A fitted model's guesses for real and hypothetical materials:

a-S53Te28Ge15Si4
functional: ML-r2SCAN with HSE06's shift
remark: a learned potential made the glass; this method failed a lab check
estimated Tauc optical gap: 1.16 eV

amorphous Sn56Pt18In15Ga11 oxide
functional: ML-r2SCAN with HSE06's shift
remark: a learned potential made the glass; this method failed a lab check
estimated Tauc optical gap: 2.50 eV

a-Se46As36Sb18
functional: ML-r2SCAN with HSE06's shift
remark: a learned potential made the glass; this method failed a lab check
estimated Tauc optical gap: 1.22 eV

a-ZrO2-Ta2O5-SiO2 (molar ratio 78:13:9)
functional: ML-r2SCAN with HSE06's shift
remark: a learned potential made the glass; this method failed a lab check
estimated Tauc optical gap: 4.95 eV